Within ML-r2SCAN+U, monoclinic Li4CrAsO6 (space group C2) is found to have a lead of parallel spins over the best other order of -6 meV per magnetic atom.
Cr2AlC (0001) on top of Dy2O3 (110) was studied in ML-r2SCAN+rVV10 with HSE06 band edges (remark: this method failed a lab check; 4f levels left out), where its hole barrier equals 4.11 eV.
CsDyZnSe3 (space group Cmcm) was studied in ML-r2SCAN+rVV10, where its vibrational free energy (1000 K) equals -489 meV/atom.
Within ML-DFT (r2SCAN), hexagonal PtNiY4 (space group P-6m2) is found to have a width of hyperbolic range of 0.000 eV.
Within ML-r2SCAN+rVV10, monoclinic Ba6ZnSe2 (space group C2/m) is found to have a wavelength (dip in reflectance) of 445 nm.
Within ML-HSE06+SOC, the CdxMg1−xSe (x = 0.8125)/AlAs1−xSbx (x = 0.6875) interface on a (110) GaSb substrate is found to have an estimated first layer's gap of 1.73 eV.
Within ML-r2SCAN+rVV10 with HSE06 band edges, a film of HfS2 (0001) on GaAs (100) is found to have a conduction offset (film less substrate) of -1.07 eV.
rhombohedral Sc5Al2Nb3 (space group R-3m) was studied in ML-DFT (r2SCAN) (remark: probably metallic, and in good metals electrons carry most of the heat), where its minimum lattice thermal conductivity equals 0.89 W/(m K).
Within ML-DFT (r2SCAN), orthorhombic Zn5Pt6Sb (space group Immm) is found to have a reflectance (450 nm) of 49.9 %.
monoclinic CaMnSnGeO7 (space group C2) (temp. 300 K) was studied in ML-DFT (r2SCAN), where its tunnelling percent of conductivity equals 7.2.
orthorhombic Tm7Rh2S2 (space group F222) was studied in ML-DFT (r2SCAN), where its resistivity times mean free path along worst axis equals 62 ×10⁻¹⁶ Ω m².
tetragonal Ca3Y6Ga2Ru (space group I4mm) was studied in ML-DFT (r2SCAN), where its transverse sound speed equals 2.37 km/s.